Surrogate-model predictions

Calculations on Ta migration by the vacancy mechanism in GaN (P63mc) (wurtzite, on Ga's site, paired with a vacancy of Ga, charge -1) with ML-r2SCAN yield a migration barrier of 2.64 eV.
With ML-estimated HSE06, we obtain for a Nb_Sc-Sc_O pair in cubic scandium oxide (remark: shallow levels aren't counted) a triple donor level (2+/3+) below E_c of 2.54 eV.
Calculations on a Si_W-V_W pair in 2H-tungsten diselenide with ML-HSE06 (remark: shallow levels aren't counted) yield a double acceptor level (2−/−) above E_v of 0.77 eV.
With estimated HSE06, we obtain for Si on O's site next to Te on O's site in α-Al2O3 (R-3c) a binding energy E_b for E_F at the VBM (isolated defects minus complex) of -2.84 eV.
Calculations on a Fe_Si-Na_i pair in low quartz (silica) with ML-HSE06 (remark: shallow levels aren't counted) yield a donor level (0/+) above E_v of 1.16 eV.
Calculations on interstitial Pd diffusion in β-gallium oxide (q = +2) with surrogate r2SCAN yield a migration barrier of 0.84 eV.
Calculations on a W_Zr-Zn_Si pair in zircon-type ZrSiO4 with ML-predicted HSE06 yield a binding energy E_b for W_Zr[2+] + Zn_Si[2−] -> (W_Zr–Zn_Si)[0] (isolated defects minus complex) of 1.86 eV.
Calculations on a V_C-Mn_i pair in zinc-blende silicon carbide with ML-HSE06 (remark: shallow levels aren't counted) yield a triple donor level (2+/3+) above E_v of 0.42 eV.
With estimated HSE06, we obtain for Mn on Hf's site next to Te on O's site in HfO2 (Pca21) a binding energy E_b for Mn_Hf[+] + Te_O[6+] -> (Mn_Hf–Te_O)[7+] (isolated defects minus complex) of 1 eV.
With ML-estimated HSE06, we obtain for Hf on In's site next to S on P's site in zinc-blende InP (F-43m) (remark: shallow levels aren't counted) a donor level (0/+) above E_v of 1.3 eV.
With surrogate r2SCAN, we obtain for interstitial Co diffusion in tetragonal zirconia (q = 0) a migration barrier of 1.42 eV.
Calculations on B on Zr's site next to interstitial Li in HfZrO4 (Pc) (an ordered alloy) with ML-HSE06 yield a binding energy E_b for B_Zr[0] + Li_i[+] -> (B_Zr–Li_i)[+] (isolated defects minus complex) of 1.05 eV.
Calculations on vacancy-assisted diffusion of substitutional Ag on Mg sites in rock-salt magnesium oxide (q = -2) with estimated r2SCAN yield a migration barrier of 2.13 eV.
Calculations on an As_Ge-Ti_Ge pair in alpha-quartz germanium dioxide with estimated HSE06 yield a binding energy E_b for neutral defects (isolated defects minus complex) of 0.3 eV.
Calculations on Ga migration by the interstitial mechanism in SrTiO3 (I4/mcm) (tetragonal, charge +1) with ML-predicted r2SCAN yield a migration barrier of 0.95 eV.
Calculations on a Ru_Si-Li_i pair in silicon-I with ML-HSE06 yield a binding energy E_b for Ru_Si[0] + Li_i[+] -> (Ru_Si–Li_i)[+] (isolated defects minus complex) of 0.38 eV.
Calculations on a K_i-N_i pair in wurtzite aluminum nitride (P63mc) with ML-HSE06 (remark: shallow levels aren't counted) yield a donor level (0/+) above E_v of 1.99 eV.
With ML-estimated HSE06, we obtain for a Ca_B-Cr_i pair in hexagonal boron nitride (remark: shallow levels aren't counted) a donor level (0/+) above E_v of 3.26 eV.
With estimated HSE06, we obtain for Ge on Ca's site next to interstitial F in CaF2 (Fm-3m) (remark: shallow levels aren't counted) a transition level (−/+) above E_v of 5.27 eV.
With ML-predicted HSE06, we obtain for a Na_Hf-Y_Si pair in hafnium silicate (I41/amd) a binding energy E_b for Na_Hf[3−] + Y_Si[−] -> (Na_Hf–Y_Si)[4−] (isolated defects minus complex) of -0.88 eV.
Calculations on a Be_Zn-Cd_Zn pair in IGZO (P2/m) (chemically ordered alloy) with ML-HSE06 yield a binding energy E_b for Be_Zn[0] + Cd_Zn[0] -> (Be_Zn–Cd_Zn)[0] (isolated defects minus complex) of 0.13 eV.
With ML-estimated HSE06, we obtain for a C_i-K_i pair in carbon (Fd-3m) (remark: shallow levels aren't counted) a donor level (0/+) above E_v of 2.46 eV.
With ML-r2SCAN, we obtain for S migration by the interstitial mechanism in AlAs (F-43m) (zinc-blende, charge 0) a migration barrier of 1.08 eV.
Calculations on vacancy-assisted diffusion of substitutional Na on B sites in zinc-blende boron arsenide (q = +1) with surrogate r2SCAN yield a migration barrier of 3.65 eV.